Approximate values: calculated results with some random noise added.

Note on P vacancy in zinc-blende GaP (F-43m) (remark: v_P can rearrange into a lower defect): metastable (+/0) level relative to the valence band maximum with approximate r2SCAN meta-GGA is about 0.65 eV.
Approximate HSE06 hybrid DFT predicts the energy on the substitutional site in the interior of Si relative to the main interface site for an interfacial Bi_Ge or Bi_Si defect in the Si0.5Ge0.5/Si(110) heterostructure (1.19·10¹⁴ at./cm²) (remark: the alloy is an ordered stand-in) to be 0.0 eV.
Based on approximate HSE06 hybrid DFT, the E_bind (neutral defects, energy cost of separating the pair) for the F–vacancy complex (F_i–V_Si) in diamond cubic Si (Fd-3m) is estimated at about 3.5 eV.
If approximate r2SCAN meta-GGA is used for Ta-vacancy-assisted migration of Ta-site Pd in Ta (Im-3m, bcc), the resulting E_f^vac is about 3.8 eV.
In the approximate HSE06 hybrid DFT description of F on S's site next to Nb on Mo's site in 2H-MoS2 (P63/mmc), the E_bind (neutral defects, energy cost of separating the pair) is about 0.93 eV.
The highest saddle-point energy for solute jumps that approximate HSE06 hybrid DFT assigns to N migration by the vacancy mechanism in Ga2O3 (C2/m, β-phase, on O's site, paired with a vacancy of O, charge -1) is about 3.85 eV.
Question: For the 2D heterostructure BiOI/WSi2N4 (remark: this method failed a lab check: barrier for holes), what is the hole barrier from the bottom layer into the top layer in approximate r2SCAN+rVV10 with HSE06 band edges? Answer: about 0.94 eV.
Approximate r2SCAN (Ansatz, on a learned potential's structure, coarse mesh) | a Ru (11-22) grain boundary with C at interstitial site 1 and O at interstitial site 3 | segregation energy per defect | about -0.7 eV
At the approximate r2SCAN meta-GGA level, the activation energy for diffusion for Co-vacancy-assisted migration of Co-site Sn in Co (P63/mmc, hcp) is 2.51 eV.
For SnSe2 on CdPSe3, approximate r2SCAN+rVV10 with HSE06 band edges gives the electron barrier from the bottom layer into the top layer as -0.92 eV.
Method: approximate r2SCAN meta-GGA; property: E_bind ((V_Sb–H_i)′ formed from V_Sb× + H_i′, energy cost of separating the pair); structure: the H–vacancy complex (H_i–V_Sb) in zinc-blende GaSb (remark: v_Sb–H_i(-1) can rearrange into a lower defect; v_Sb–H_i can rearrange into a lower defect; v_Sb can rearrange into a lower defect; the host may rearrange around H_i(-1)); value: 1.5 eV.
For the H–Sn complex (H_i–Sn_Ge) in zinc-blende SiGe (F-43m, ordered alloy phase) (remark: Sn_Ge(0) can rearrange into a lower defect), the approximate HSE06 hybrid DFT E_bind (Fermi level in the middle of the gap, energy cost of separating the pair) is -0.53 eV.
This section concerns Ge_Al, Ge_Ga or Ge_In at the In0.5Al0.5P/In0.5Ga0.5P(001) interface (1.55·10¹⁴ at./cm²), whose E_seg (relative to bulk In0.5Al0.5P) in approximate HSE06 hybrid DFT is -0.02 eV.
